Surrogate-model predictions (not simulated directly):

R-3m PtCoO2(0001) on R-3m RbSmS2(0001); ML-r2SCAN+rVV10 (remark: this method failed a lab check); work of separation: 0.6 J m-2
La7Ir2Sn2 (space group Imm2), (310) surface; ML-r²SCAN; specific surface energy: 0.8 J m-2
Ti9Ge7 (space group I-42m); ML-r²SCAN; ΔEf: -0.7 eV/atom
V3Ni on amorphous ZrO2; ML-r²SCAN (remark: a learned potential made the glass; this method failed a lab check); gate electrode EWF: 4.0 eV
Ba3In on amorphous ZrO2 with 4.5 O/nm² between them; ML-r²SCAN (remark: a learned potential made the glass); unrelaxed work of separation: 3.2 J m-2
Li3Ni2CuO6 (space group C2/m, No. 12); ML-r2SCAN+U; hole effective mass mh*: 3.0 m_0
Y4Cr4FeB7C6 (space group Pmma, No. 51); ML-r²SCAN; ΔEf: -0.5 eV/atom
La3AlO6 (space group Cmc2_1, No. 36), oxygen vacancy migration, ion charge: -2, path: the easiest; ML-r2SCAN on a learned potential's paths; migration barrier Em: 0.6 eV
silicon(IV) selenide (space group P2_1/c, No. 14), P_Si; ML-r2SCAN+rVV10 with HSE06 band edges (remark: further charges may be stable); transition level ε(1+/0) measured from the VBM: 1.7 eV
BiMgMn2O6 (space group Cccm); ML-r2SCAN+U (remark: without LO-TO splitting); highest-frequency Γ mode without LO–TO splitting: 660 cm-1
TaAl (100) surface (space group P2_13, No. 198); ML-GGA-PBEsol; E_vac − EF: 4.2 eV
Sr2Zn2O2SeS (space group P3m1, No. 156), N_O; ML-HSE (remark: further charges may be stable); transition level ε(0/1-) measured from the VBM: 1.7 eV